{"compound": "Pd(001) on HfO2(101) (tetragonal zirconia structure)", "method": "ML-r2SCAN+rVV10 with HSE06 band edges", "electron barrier [eV]": 2.96}
{"compound": "Al0.5625Ga0.4375As0.625P0.375/B heterostructure, pseudomorphic on InAs(110)", "method": "ML-HSE06 + SOC", "remark": "this method failed a lab check", "electron barrier from the first layer into the second [eV]": -0.20}
{"compound": "SnZn2O4", "space_group": "P4122", "method": "ML-DFT (r2SCAN)", "electronic permittivity by r2SCAN": 4.05}
{"compound": "W2GaLiO8", "space_group": "P2/c", "system": "P(W) center", "method": "ML-r2SCAN with HSE06 band edges", "remark": "further charges may be stable", "transition level above valence band (0/-1) [eV]": 1.49}
{"compound": "CdZnSe2", "space_group": "Cm", "system": "V on Zn's site", "method": "ML-r2SCAN+rVV10 with HSE06 band edges", "remark": "further charges may be stable", "transition level above valence band (+1/0) [eV]": 1.35}
{"compound": "In2CrNaK2Te6(1 0 0)", "space_group": "I4/mcm", "method": "ML-r2SCAN+rVV10", "surface energy [J/m²]": 0.32}
{"compound": "a-(TiO2)0.497(La2O3)0.155(GeO2)0.261(Ta2O5)0.087", "method": "ML-r2SCAN+rVV10", "remark": "a learned potential made the glass", "formation energy [eV/atom]": -3.08}
{"compound": "BiAgBaS3", "space_group": "P21/m", "method": "ML-hybrid DFT (HSE06)", "electronic permittivity": 7.04}
{"compound": "MgSr2Te3O12", "space_group": "R-3m", "method": "ML-DFT (r2SCAN)", "hole mass [m_e]": 3.21}
{"compound": "amorphous SiO2/HfO2 with an oxide layer of 50% B and 50% Po, at 10.9×10¹⁴ cations/cm²", "method": "ML-DFT (r2SCAN)", "remark": "a learned potential made the glass; this method failed a lab check; the HfO2 is largely crystalline", "threshold shift [V]": -0.867}
{"compound": "La3Sn7 deposited on 4H-SiC(0001)", "method": "ML-r2SCAN with HSE06 band edges", "remark": "this method failed a lab check", "electron barrier [eV]": 1.29}
{"compound": "ScBaKPoO6", "space_group": "P4/nmm", "method": "ML-hybrid DFT (HSE06)", "estimated band gap [eV]": 2.59}
{"compound": "melt-quenched amorphous GeO2-Al2O3-ZnO-WO3 (11.1 mol% Al2O3, 10 mol% ZnO and 5.6 mol% WO3, balance GeO2)", "method": "ML-r2SCAN with HSE06's shift", "remark": "a learned potential made the glass; this method failed a lab check", "estimated Tauc gap [eV]": 4.49}
{"compound": "Mg3Se2S", "space_group": "C2", "method": "ML-r2SCAN+rVV10", "estimated band gap [eV]": 3.42}
{"compound": "RbGa2Al5O2N6", "space_group": "Cmc21", "system": "interstitial O", "method": "ML-DD-RSH-CAM", "remark": "further charges may be stable", "transition level above valence band (0/-1) [eV]": 3.43}
{"compound": "Tl3La5(0 0 1)", "space_group": "I4/mcm", "method": "ML-r2SCAN+rVV10", "work function [eV]": 3.25}
{"compound": "amorphous Al48Nb25Mo22Pb5 oxide", "method": "ML-r2SCAN+rVV10", "remark": "a learned potential made the glass", "formation energy [eV/atom]": -2.81}
{"compound": "amorphous Sm0.9Ta0.1O1.6 on InGaAs2", "method": "ML-r2SCAN with hybrid band edges", "remark": "a learned potential made the glass; this method failed a lab check; 4f levels left out", "electron barrier [eV]": 2.55}
{"compound": "a-(ZrO2)0.456(HfO2)0.256(Ta2O5)0.111(CaO)0.178", "method": "ML-r2SCAN with HSE06's shift", "remark": "a learned potential made the glass; this method failed a lab check", "estimated Tauc gap [eV]": 5.04}
{"compound": "Mg4Ba3KAs5", "space_group": "P-1", "method": "ML-r2SCAN and r2SCAN+rVV10", "electronic permittivity": 7.64}
{"compound": "VSnMn2O6(0 1 0)", "space_group": "P21/c", "system": "from the bulk band edges", "method": "ML-r2SCAN+U", "ionization potential [eV]": 5.53}
{"compound": "Al4SrO7(1 0 0)", "space_group": "Pnma", "system": "from the bulk band edges", "method": "ML-DFT (r2SCAN)", "ionization potential [eV]": 6.32}
{"compound": "I4/mcm Co2B(101) on Pm-3m ScAl3(111)", "method": "ML-r2SCAN+rVV10", "remark": "this method failed a lab check", "work of separation [J/m²]": 3.87}
{"compound": "Y6AlLu2N9", "space_group": "R-3", "method": "ML-hybrid DFT (HSE06)", "estimated band gap [eV]": 1.29}
{"compound": "a-Ge53As44Se3 (at.%)", "method": "ML-r2SCAN+rVV10", "remark": "a learned potential made the glass", "Young's modulus [GPa]": 54}
{"compound": "amorphous Zr0.7Nd0.3O1.85 on GaN", "method": "ML-r2SCAN with hybrid band edges", "remark": "a learned potential made the glass; this method failed a lab check; 4f levels left out", "electron barrier [eV]": 1.46}
{"compound": "single-layer MoSSe (S side down)/ZrSiSe", "method": "ML-r2SCAN+rVV10 with HSE06 band edges", "remark": "this method failed a lab check", "electron barrier [eV]": 0.64}
{"compound": "Sr3Ge3P2Pd3Au7(0001)", "space_group": "P31m", "method": "ML-RPBE", "adsorption energy of O by RPBE [eV]": 0.72}
{"compound": "Al3Pd4Ca2Si", "space_group": "P-4m2", "method": "ML-DFT (r2SCAN)", "estimated band gap [eV]": 0.00}
{"compound": "P-3m1 TiSe2(0001) grown on P2/c ScNbO4(010)", "method": "ML-r2SCAN+rVV10", "remark": "this method failed a lab check", "work of separation [J/m²]": 0.37}
{"compound": "KSrSi2NH6F22", "space_group": "P1", "method": "ML-DFT (r2SCAN)", "estimated band gap [eV]": 4.92}
{"compound": "a-TaBO4/single-layer MoS2", "method": "ML-r2SCAN with hybrid band edges", "remark": "a learned potential made the glass; this method failed a lab check", "electron barrier [eV]": 1.39}